Machine-learning estimates, not calculations

At the ML-HSE06 level, Sc on Hf's site next to interstitial N in monoclinic HfO2 in P21/c (remark: shallow levels aren't counted) shows a (+1/0) level relative to the valence band maximum of 2.31 eV.
According to ML-HSE06, the S$_{O}$–Ni$_{i}$ complex in theta-Al$_{2}$O$_{3}$ in C2/m has a binding energy E$_{b}$ (positive means attraction) for Fermi energy at mid-gap of 0.37 eV.
According to ML-estimated HSE06, the Al$_{Ga}$–O$_{i}$ complex in wurtzite GaN in P6$_{3}$mc has a binding energy E$_{b}$ (positive means attraction) for Fermi energy at the conduction band edge of 0.28 eV.
At the estimated HSE06 level, the Zn$_{C}$–F$_{i}$ complex in 4H-SiC in P6$_{3}$mc shows a binding energy E$_{b}$ (positive means attraction) for Zn$_{C}$ (q = 0) + F$_{i}$ (q = -1) ⇌ (Zn$_{C}$–F$_{i}$) (q = -1) of 1.45 eV.